Estimates for ideal, clean interfaces

{"formula": "I4/mmm MoSi2(101) on Fm-3m Cs2GeF6(111)", "xc": "ML-r2SCAN+rVV10", "remark": "this method failed a lab check: work of separation", "work per unit area to separate the interface into two free surfaces [J m-2]": 0.44}
{"formula": "CaZnF4 (112) with an ε-GaSe (0001) overlayer", "xc": "ML-r2SCAN+rVV10", "work per unit area to separate the interface into two free surfaces [J m-2]": 0.33}
{"formula": "RbTbS2 (10-14) with a Hf5Ge3 (10-11) overlayer", "xc": "ML-r2SCAN+rVV10", "remark": "this method failed a lab check: work of separation", "work per unit area to separate the interface into two free surfaces [J m-2]": 1.58}
{"formula": "V3B2 (110) with a Rh (100) overlayer", "xc": "ML-r2SCAN+rVV10", "work per unit area to separate the interface into two free surfaces [J m-2]": 6.37}
{"formula": "P63mc CdSe(11-20) on Pnma SrGd2O4(001)", "xc": "ML-r2SCAN+rVV10", "work per unit area to separate the interface into two free surfaces [J m-2]": 0.62}
{"formula": "Fm-3m Al(100) on R-3m RbErO2(0001)", "xc": "ML-r2SCAN+rVV10", "remark": "this method failed a lab check: work of separation", "work per unit area to separate the interface into two free surfaces [J m-2]": 0.29}
{"formula": "Sr (10-10) with a cubic La (100) overlayer", "xc": "ML-r2SCAN+rVV10", "work per unit area to separate the interface into two free surfaces [J m-2]": 1.08}
{"formula": "AgAlS2 (101) with a VN (100) overlayer", "xc": "ML-r2SCAN+rVV10", "remark": "this method failed a lab check: work of separation", "work per unit area to separate the interface into two free surfaces [J m-2]": 1.13}
{"formula": "Co2AlSi2 (0001) with a RhSi (111) overlayer", "xc": "ML-r2SCAN+rVV10", "work per unit area to separate the interface into two free surfaces [J m-2]": 4.15}
{"formula": "SnTe (100) with a ZrMo2 (110) overlayer", "xc": "ML-r2SCAN+rVV10", "remark": "this method failed a lab check: work of separation", "work per unit area to separate the interface into two free surfaces [J m-2]": 3.18}
{"formula": "Sr2Si (001) with a Mo (110) overlayer", "xc": "ML-r2SCAN+rVV10", "remark": "this method failed a lab check: work of separation", "work per unit area to separate the interface into two free surfaces [J m-2]": 2.14}
{"formula": "SrS (100) with a HgCdO2 (100) overlayer", "xc": "ML-r2SCAN+rVV10", "work per unit area to separate the interface into two free surfaces [J m-2]": 0.75}
{"formula": "Cu3NbSe4 (110) with a NbIr3 (110) overlayer", "xc": "ML-r2SCAN+rVV10", "remark": "this method failed a lab check: work of separation", "work per unit area to separate the interface into two free surfaces [J m-2]": 2.3}
{"formula": "cubic GeTe (110) with a TaSi2 (0001) overlayer", "xc": "ML-r2SCAN+rVV10", "remark": "this method failed a lab check: work of separation", "work per unit area to separate the interface into two free surfaces [J m-2]": 1.67}
{"formula": "P63/mmc Er(0001) on Pm-3n Nb3Au(111)", "xc": "ML-r2SCAN+rVV10", "work per unit area to separate the interface into two free surfaces [J m-2]": 3.39}
{"formula": "Im-3m Nb(110) on Cmcm Sr2Ta2O7(010)", "xc": "ML-r2SCAN+rVV10", "remark": "this method failed a lab check: work of separation", "work per unit area to separate the interface into two free surfaces [J m-2]": 1.49}
{"formula": "CuAl2 (211) with a PtSe2 (0001) overlayer", "xc": "ML-r2SCAN+rVV10", "work per unit area to separate the interface into two free surfaces [J m-2]": 0.88}
{"formula": "Hf (0001) deposited on N-terminated ε-Fe2N-structured Ta2N (11−21)", "xc": "ML-r2SCAN+rVV10", "remark": "this method has passed no lab check, and failed one on pairs that react", "reversible work per unit area to separate the interface into two free surfaces [J m-2]": 4.47}
{"formula": "HfSiS (001) with a TaSb2 (20-1) overlayer", "xc": "ML-r2SCAN+rVV10", "work per unit area to separate the interface into two free surfaces [J m-2]": 0.41}
{"formula": "SrHg (111) with an Ir2P (111) overlayer", "xc": "ML-r2SCAN+rVV10", "work per unit area to separate the interface into two free surfaces [J m-2]": 2}
{"formula": "VNi3 (001) with a ZrSiS (001) overlayer", "xc": "ML-r2SCAN+rVV10", "work per unit area to separate the interface into two free surfaces [J m-2]": 2.46}
{"formula": "PrMg (100) with a SrGa4 (112) overlayer", "xc": "ML-r2SCAN+rVV10", "work per unit area to separate the interface into two free surfaces [J m-2]": 1.95}
{"formula": "P4/mmm NbIr(101) on Fm-3m Ag(110)", "xc": "ML-r2SCAN+rVV10", "work per unit area to separate the interface into two free surfaces [J m-2]": 2.53}
{"formula": "CsF (100) with a VTc (100) overlayer", "xc": "ML-r2SCAN+rVV10", "remark": "this method failed a lab check: work of separation", "work per unit area to separate the interface into two free surfaces [J m-2]": 0.74}